Estimated by a model fitted to DFT

At the ML-estimated r2SCAN+rVV10 level, F-43m ZnSe(100) deposited on R-3m NaInS2(10-14) shows a work of separation of 0.73 J/m².
According to ML-estimated r2SCAN+rVV10, I4/mmm Dy2O2Te(101) deposited on C2/c ZnSiO3(110) has a work of separation of 1.12 J/m².